Surrogate-model predictions for real and hypothetical materials

* sodium bismuth oxide NaBiO$_{2}$ in I4$_{1}$22: ML-DFT-r2SCAN effective hole mass 0.7 m₀
* Cu$_{3}$RbCs$_{2}$TeO$_{2}$ in P$\bar{1}$: ML-r²SCAN+U K$_{0}$ 15 GPa
* amorphous La51Bi41Hf8 oxide: ML-r²SCAN+rVV10 (remark: a learned potential made the glass) energy of formation ΔE$_{f}$ -2.7 eV atom⁻¹
* B1 ErAs(100)/γ-Sr$_{2}$GeSe$_{4}$(010) stack: ML-r²SCAN+rVV10 with HSE06 band edges (remark: this method failed a lab check; 4f levels left out) n-SBH 1.1 eV